Estimates for ideal, clean interfaces

## Cu(111) coating on SrO(110)
ML-predicted r2SCAN+rVV10 results
remark: this method failed a lab check: a work of adhesion's change between two substrates
W_sep: 1.26 J m⁻²

## Pt(110) grown on Cu₃NbS₄(110)
ML-predicted r2SCAN+rVV10 results
remark: this method failed a lab check: work of separation
W_sep: 2.04 J m⁻²